Neural-network predictions for real and hypothetical materials (not simulated directly)

| Compound | Symmetry | Case | Functional | Remark | Result |
|---|---|---|---|---|---|
| a-Nb24Sb2Te22Se52 | - | - | ML-r2SCAN with HSE06's shift | a learned potential made the glass; this method failed a lab check | estimated Tauc gap 1.25 eV |
| Rh4Cr | I4/m | Rh and Cr on each other's sites, charge: 0 | ML-r²SCAN | - | energy to exchange two nearby atoms 0.28 eV |
| Zr2Cr4O | I4/mmm | (001) facet | ML-RPBE | - | adsorption energy of C by RPBE 1.05 eV |
| caesium periodate (CsIO4) | Pnma | - | ML-HSE06 | - | estimated band gap 4.80 eV |
| a-Al13Te81Se6 | - | - | an ML model of a learned potential | - | density 5.36 g/cm³ |
| a-Si0.8Zr0.2O0.8N0.8 | - | - | ML-r2SCAN+rVV10 | a learned potential made the glass | density 3.33 g/cm³ |
| Tl2Ba3Se6 | P-3 | evaluated at temperature T = 300 K | ML-r2SCAN+rVV10 | - | isotopically pure lattice thermal conductivity 0.57 W/(m K) |
| half-Heusler PtTiSb | - | Sb and Ti on each other's sites, charge: 0 | ML-r²SCAN | - | energy to exchange two nearby atoms 1.87 eV |
| amorphous SiO2/HfO2 gate stack with 75% Be–25% Th oxide dipole layer | - | - | ML-r²SCAN | a learned potential made the glass; this method failed a lab check; the HfO2 is largely crystalline | threshold shift -0.070 V |
| TiRu | Cmmm | Ru and Ti on each other's sites, charge: 0 | ML-r²SCAN | - | energy to exchange two nearby atoms 2.87 eV |
| P2Te3 | C2/c | - | ML-HSE06 | - | estimated band gap 0.84 eV |
| ZnCoSe2 | P-4m2 | - | ML-r2SCAN+rVV10 | without LO-TO splitting | top optical phonon 236 cm⁻¹ |